Predictions of a model fitted to DFT for real and hypothetical materials

Ga3CdNa3KAsSb15 (Pm, monoclinic), (010) facet
functional: ML-r2SCAN+rVV10
surface energy: 0.49 J m⁻²

intermetallic Pt2GaSn (P-6m2, hexagonal), (11-20) facet
functional: ML-DFT (r2SCAN)
surface energy: 1.22 J m⁻²

PON9 (P21/c, monoclinic), (11-1) facet
functional: ML-r2SCAN+rVV10
surface energy: 0.13 J m⁻²

cesium potassium sodium selenide (Cs2KNaSe2) (Ibam, orthorhombic), (010) facet
functional: ML-r2SCAN+rVV10
surface energy: 0.23 J m⁻²

La2CaO3S (R3m, rhombohedral), (02-21) facet
functional: ML-DFT (r2SCAN)
surface energy: 0.79 J m⁻²

Sc2TiBiAuO8 (I-4), (121) surface
functional: ML-DFT (r2SCAN)
surface energy: 0.92 J m⁻²

NbMnYCaO6 (Pc, monoclinic), (010) facet
functional: ML-DFT (r2SCAN)
surface energy: 1.14 J m⁻²

niobium molybdenum cobalt boride (Nb2MoCoB3) (Cmcm, orthorhombic), (130) facet
functional: ML-DFT (r2SCAN)
surface energy: 3.24 J m⁻²